A fitted model's guesses for possibly hypothetical materials

Ba3CaO5 in I4/mcm / ML-DFT-HSE06 / predicted E_gap: 3.12 eV
glassy Co85B9Si6 / ML-DFT-r2SCAN (remark: a learned potential made the glass) / per-atom formation energy: 0.04 eV/atom
orthorhombic OsTcNb2 in No. 47, (001) facet / ML-DFT-r2SCAN / F adsorption energy (r2SCAN): -1.93 eV
YTe on InAlP2(001) / ML-DFT-r2SCAN / energy per unit interface area: -0.31 J m-2